Estimates, from a fitted model

Table. ML-estimated band gap [eV].
Cs2SnBr2.56Cl3.44: 3.74
Tl₆CoSe₂O₁₀: 2.61
Ni₂Pb₀.₂₅K₀.₇₅O₂: 1.10
Mg₁.₇Zn₀.₃Al₂Se₃Te₂ (P-3m1): 2.94
KRhO2: 1.85
BaGd₂O₄: 4.92
AlEuTeO₆: 3.11
BiGdBa₂Se₅: 1.60
Rb₆Si₅Bi₄S₆O₁₃: 2.93
WCa₂O₅: 3.91
MnYb2S4: 2.23
MgAlV₀.₈P₀.₂O₅: 3.52
Ir₂CaO₄: 1.64
SnCdK₂S₄: 2.85
Sb₀.₈Ta₀.₂O₂: 3.52
Al₀.₉₄Ga₀.₀₆As₀.₅₆Sb₀.₄₄ (F-43m): 1.61